Approximate values from a learned model for possibly hypothetical materials (not simulated directly).

ML-hybrid DFT (HSE06) run on C₁₀H₈Tl₃I₃O₂S (P1̄) finished: estimated energy band gap = 2.83 eV
ML-hybrid DFT (HSE06) run on K₃RbMg₂Sn₂ (Pm) finished: estimated energy band gap = 0.36 eV
ML-hybrid DFT (HSE06) run on C₂₀H₂₀O₄Sn (I4̄) finished: estimated energy band gap = 4.88 eV
ML-HSEsol run on Ru3GaAl2Si3 (Pmmn) finished: estimated energy band gap = 0.00 eV
ML-hybrid DFT (HSE06) run on MgGa₂SiAs₄ (I2₁2₁2₁) finished: estimated energy band gap = 1.63 eV
ML-hybrid DFT (HSE06) run on LiYZrON2 (Imm2) finished: estimated energy band gap = 2.62 eV
ML-hybrid DFT (HSE06) run on P₇H₁₀BrClO₄S (P1̄) finished: estimated energy band gap = 4.05 eV
ML-hybrid DFT (HSE06) run on Ag₈InAl₇O₁₆ (P3̄) finished: estimated energy band gap = 2.56 eV
ML-DD-r²SCANH with spin-orbit coupling run on BiNdWO₆ (P31c) (remark: 4f levels left out) finished: estimated energy band gap = 3.81 eV
ML-hybrid DFT (HSE06) run on Y6MgZr2Zn3Si4 (P21/m) finished: estimated energy band gap = 0.00 eV
ML-hybrid DFT (HSE06) run on Y7MoNi8Te8 (F-43m) finished: estimated energy band gap = 0.11 eV
ML-HSEsol run on ZnIn₃As₃Se (Pmn2₁) finished: estimated energy band gap = 0.72 eV
ML-hybrid DFT (HSE06) run on LuMgAlSiO₆ (Imm2) finished: estimated energy band gap = 5.94 eV
ML-DD-r²SCANH with spin-orbit coupling run on CuSi2BGe4 (I-42m) finished: estimated energy band gap = 0.59 eV
ML-hybrid DFT (HSE06) run on K12Np9Pa3Cu4S29 (R-3m) finished: estimated energy band gap = 1.01 eV
ML-hybrid DFT (HSE06) run on TmNbP (P6̄2m) (remark: 4f levels left out) finished: estimated energy band gap = 0.00 eV